Surrogate-model predictions

* 2H-MoS2, Sn_Mo-Nb_Mo associate: estimated HSE06 hybrid DFT complex binding energy (positive if bound) for neutral pair from neutral constituents -0.07 eV
* zinc-blende GaP (space group F-43m), Cu on Ga's site next to interstitial Cu: ML-HSE06 hybrid DFT complex binding energy (positive if bound) for (Cu_Ga-Cu_i)⁰ formed from Cu_Ga¹⁻ + Cu_i¹⁺ 0.87 eV
* m-HfO2, Cu_i-Mn_Hf associate: ML-HSE06 hybrid DFT complex binding energy (positive if bound) for (Mn_Hf-Cu_i)⁴⁺ formed from Mn_Hf¹⁺ + Cu_i³⁺ -0.28 eV
* monoclinic Ga2O3, I_O-As_O associate: estimated HSE06 hybrid DFT complex binding energy (positive if bound) for (As_O-I_O)¹⁺ formed from As_O⁰ + I_O¹⁺ 0.36 eV
* wurtzite ZnO (space group P63mc), S on O's site next to interstitial Na: surrogate HSE06 hybrid DFT complex binding energy (positive if bound) for (S_O-Na_i)¹⁺ formed from S_O⁰ + Na_i¹⁺ 0.11 eV
* hexagonal La2O3 (space group P-3m1), Ni_i-Cu_La associate: estimated HSE06 hybrid DFT complex binding energy (positive if bound) for (Cu_La-Ni_i)²⁻ formed from Cu_La²⁻ + Ni_i⁰ 1.19 eV
* bixbyite In2O3 (space group Ia-3), S on O's site next to Ti on In's site: ML-HSE06 hybrid DFT complex binding energy (positive if bound) for neutral pair from neutral constituents 0.05 eV
* alpha-SnO, Ge_Sn-Ga_Sn associate: ML-estimated HSE06 hybrid DFT complex binding energy (positive if bound) for (Ga_Sn-Ge_Sn)⁰ formed from Ga_Sn⁰ + Ge_Sn⁰ 0.02 eV